Machine-learning estimates, not calculations

Formula  Symmetry  Case  Method  Remark  Result
θ-aluminum(III) oxide  -  Ca–P complex (CaAl–PO)  surrogate HSE  shallow levels aren't counted  (2+/0) charge transition level below the CBM 4.31 eV
monoclinic HfO2  P21/c  Ag on Hf's site next to Mn on Hf's site  ML-HSE  -  complex binding energy (neutral pair from neutral constituents, isolated defects minus complex) 0.92 eV
carborundum  F-43m, #216  Co(i) diffusion, 3C, neutral  estimated r²SCAN  -  migration barrier 1.59 eV